Estimated by a model fitted to DFT

compound; theory; remark; W_sep [J m-2]
CoAsS(120) with a Mg(0001) overlayer; ML-r2SCAN+rVV10; this method failed a lab check: work of separation; 1.38
P4/mbm Mo3B2(110) on P63/mmc Ru(0001); ML-r2SCAN+rVV10; -; 5.7
Pnma Cr3C2(001) on Pc Ag2ZnSiO4(010); ML-r2SCAN+rVV10; this method failed a lab check: work of separation; 2.41
InF₃(011̄2) with a Pt₂Ge(112̄1) overlayer; ML-r2SCAN+rVV10; this method failed a lab check: work of separation; 0.79
TlInSe₂(100) with a Bi(0001) overlayer; ML-r2SCAN+rVV10; this method failed a lab check: work of separation; 0.29
Pt₂Si₃(0001) with a LaSn₃(111) overlayer; ML-r2SCAN+rVV10; -; 2.13
AlInN₂(110) [wurtzite (10-10)] with an Al(111) overlayer; ML-r2SCAN+rVV10; this method failed a lab check: work of separation; 1.94
Bi₂Al₄O₉(001) with a CoPt(100) overlayer; ML-r2SCAN+rVV10; this method failed a lab check: work of separation; 0.99
SiGe(110) with an YSe(100) overlayer; ML-r2SCAN+rVV10; this method failed a lab check: work of separation; 1.79
t-HfO₂(101) with a KLaS₂(0001) overlayer; ML-r2SCAN+rVV10; -; 0.36
Im-3m Fe(111) on Fm-3m Ag(111); ML-r2SCAN+rVV10; -; 2.4
Ag(111) with a Co₂B(101) overlayer; ML-r2SCAN+rVV10; -; 2.68